{"compound": "TeO3", "space_group": "P21/c", "system": "(001) surface", "method": "ML-r2SCAN+rVV10", "ionization potential [eV]": 8.18}
{"compound": "CsCuGeO3", "space_group": "P4212", "system": "(100) surface", "method": "ML-r2SCAN", "ionization potential [eV]": 3.60}
{"compound": "Ca2ZrO4", "space_group": "I4/mmm", "system": "(001) surface", "method": "ML-r2SCAN+rVV10", "ionization potential [eV]": 4.99}
{"compound": "lithium lead oxide Li2PbO2", "space_group": "C2/c, monoclinic", "system": "(20-1) face", "method": "ML-r2SCAN", "ionization potential [eV]": 4.56}
{"compound": "sodium silver cadmium telluride NaAgCdTe2", "space_group": "P3m1, trigonal", "system": "(11-20) face", "method": "ML-r2SCAN+rVV10", "ionization potential [eV]": 4.93}
{"compound": "PbSi26C27", "space_group": "F-43m, cubic", "system": "(110) face", "method": "ML-r2SCAN", "ionization potential [eV]": 5.51}
{"compound": "hafnium zirconium oxide HfZr3O8", "space_group": "P-4m2, tetragonal", "system": "(001) face", "method": "ML-r2SCAN+U", "ionization potential [eV]": 7.66}
{"compound": "Pb3LiSSe4Br3", "space_group": "P63, hexagonal", "system": "(11-21) face", "method": "ML-r2SCAN", "ionization potential [eV]": 5.70}
{"compound": "Cu4Cd2As6O21", "space_group": "P-1, triclinic", "system": "(100) face", "method": "ML-r2SCAN", "ionization potential [eV]": 7.28}
{"compound": "Zn5Sn3VN9", "space_group": "P21", "system": "(10-2) surface", "method": "ML-r2SCAN", "ionization potential [eV]": 5.32}
{"compound": "CaLaLiSe2S", "space_group": "Cmcm", "system": "(130) surface", "method": "ML-r2SCAN", "ionization potential [eV]": 4.92}
{"compound": "BaYAlTiO6", "space_group": "P4mm", "system": "(110) surface", "method": "ML-r2SCAN", "ionization potential [eV]": 5.79}